Neural-network predictions for possibly hypothetical materials

Task: estimate the ML-r2SCAN+rVV10 shifted to the HSE06 gap result for TlIn₃Ga₄N₈ [P4̄].
Answer: birefringence Δn at 589 nm 0.05

Task: estimate the ML-r2SCAN shifted to the HSE06 gap result for Na₃BiSb₂O₆ [P3̄m1].
Answer: birefringence Δn at 589 nm 0.19

Task: estimate the ML-r2SCAN shifted to the HSE06 gap result for CdB5O7F3 [Cmc21].
Answer: birefringence Δn at 589 nm 0.06

Task: estimate the ML-r2SCAN shifted to the HSE06 gap result for Sr₂LaTaO₆ [P2₁/c].
Answer: birefringence Δn at 589 nm 0.020

Task: estimate the ML-r2SCAN+rVV10 shifted to the HSE06 gap result for BaNbIn₂AsSe₂S₇ [I222].
Answer: birefringence Δn at 589 nm 0.23

Task: estimate the ML-r2SCAN+U shifted to the HSE06 gap result for Cu₅FeRh₆O₁₃ [P2₁].
Answer: birefringence Δn at 589 nm 0.14

Task: estimate the ML-r2SCAN shifted to the HSE06 gap result for Ca₃ZnCd₂C₆N₁₂ [R3m].
Answer: birefringence Δn at 589 nm 0.5

Q: What does ML-r2SCAN shifted to the HSE06 gap give for HgNb₂O₆ [C2/m]?
A: The birefringence Δn at 589 nm is 0.17.